Machine-learning estimates, not calculations

When interstitial tin diffusion in rhombohedral LaAlO3 (space group #167) (neutral charge state) is calculated with ML-DFT-r2SCAN, the migration barrier is 0.95 eV. We ran ML-DFT-r2SCAN on migration of the Zr_Y–Va_Y pair in rhombohedral YOF (space group #166) (2- charge state) and found that its migration barrier is 3.14 eV. We ran ML-estimated DFT-HSE06 on interstitial nickel diffusion in ordered zincblende Si0.5Ge0.5 (space group #216) (1+ charge state) and found that its migration barrier is 0.3 eV. When Te migration by the interstitial mechanism in GaN (space group P63mc) (wurtzite, charge 0) is calculated with surrogate DFT-r2SCAN, the migration barrier is 1.24 eV. When interstitial titanium diffusion in monoclinic ZrO2 (space group #14) (3+ charge state) is calculated with ML-predicted DFT-HSE06, the migration barrier is 2.37 eV. When migration of the Re_Ga–Va_Ga pair in zincblende GaAs (space group #216) (1+ charge state) is calculated with ML-estimated DFT-r2SCAN, the migration barrier is 2.31 eV. We ran ML-predicted DFT-r2SCAN on interstitial arsenic diffusion in rhombohedral LiTaO3 (space group #161) (1+ charge state) and found that its migration barrier is 1.09 eV. When interstitial nitrogen diffusion in zincblende InP (space group #216) (3- charge state) is calculated with ML-DFT-r2SCAN, the migration barrier is 1.63 eV.